Machine-learned estimates follow: all values approximate what the named method would give, and none is a calculation or measurement. Some random noise has been added.

If ML-predicted HSE06 is used for the defect in diamond cubic Si (Fd-3m) made by adding an interstitial Cl atom to a dopant-vacancy complex of composition C3V, the resulting interstitial binding energy (relative to the existing neutral cluster and a distant neutral interstitial, positive if bound) is 5.1 eV.
Q: What is the ML-predicted HSE06 incremental binding energy (separate cluster and interstitial minus the combined complex, all neutral) for one Ag atom in an interstitial position bound to the vacancy-centred AlV cluster in diamond-cubic Ge (Fd-3m)? A: 3.3 eV.
Modelling the defect in diamond cubic silicon made by adding an interstitial Al atom to a vacancy decorated with one P on adjacent substitutional sites (remark: all defects neutral) with ML-predicted HSE06, one finds that the interstitial-to-cluster binding energy is 6.1 eV.
In the case of the H-Cu pair (H_Si–Cu_i) in zinc blende Si0.5Ge0.5 (F-43m, compositionally ordered alloy), the binding energy Eb for neutral defects (positive means attraction) from ML-predicted HSE06 is about 2.7 eV.
For S at an interstitial site paired with Co on a lattice site in silicon-I, the binding energy of the complex for neutral pair from neutral constituents (> 0 is attractive) expected from ML-predicted HSE06 is 1.6 eV.
Estimated E_b for neutral pair from neutral constituents (positive means attraction) for a Pd_Si-Au_Si pair in zincblende SiGe (alloy in an ordered configuration) (ML-predicted HSE06): about 0.6 eV.
The table lists the ML-predicted HSE06 capture energy (drop in energy on adding one neutral interstitial to the neutral cluster) for an extra Mn atom between lattice sites attached to the vacancy-dopant cluster Mg2V in Ge as 1.8 eV.
Checked the ML-predicted HSE06 incremental binding energy (separate cluster and interstitial minus the combined complex, all neutral) for the B_i defect attached to a single P4V defect in α-Ge and got about 2.9 eV.
If ML-predicted HSE06 is used for Fe on Ge's site next to interstitial Fe in zinc-blende SiGe (F-43m, an ordered alloy), the resulting E_bind (neutral defects, isolated defects minus complex) is 1.84 eV.
The ML-predicted HSE06 prediction for the complex binding energy (neutral pair from neutral constituents, positive = bound) of Cl on Si's site next to Ta on Si's site in diamond cubic Si (Fd-3m) is about 1.9 eV.
When a scandium dopant on a germanium site complexed with a magnesium dopant on a germanium site in zinc-blende SiGe (ordered alloy) is treated with ML-predicted HSE06, the E_bind for neutral defects (energy cost of separating the pair) is 0.8 eV.
For a nearest-neighbor Ba$_\text{Si}$–S$_\text{Ge}$ pair in zinc-blende Si$_{0.5}$Ge$_{0.5}$ (ordered alloy), the binding energy E$_{b}$ for neutral defects (isolated defects minus complex) expected from ML-predicted HSE06 is 2.8 eV.
For the Eb (> 0 is attractive) for neutral pair from neutral constituents of a defect pair of a Br substitutional and Li at an interstitial site (Br_Si–Liᵢ) in Si, ML-predicted HSE06 yields 0.6 eV.
The ML-predicted HSE06 functional places the binding energy of the complex for neutral pair from neutral constituents (isolated defects minus complex) for Hf on Si's site next to interstitial Ti in diamond cubic Si (Fd-3m) at 1.0 eV.
ML-predicted HSE06 | Li at an interstitial site held at a dopant-vacancy complex of composition Se2V in diamond-cubic germanium (Fd-3m, no. 227) | trapping energy (energy released when the neutral cluster binds one more neutral interstitial) | about 1.5 eV
Using ML-predicted HSE06, we find that the capture energy (drop in energy on adding one neutral interstitial to the neutral cluster) for a cluster of three Al substituted next to a vacancy in diamond cubic Si (Fd-3m) with C at an interstitial site attached is 5.2 eV.
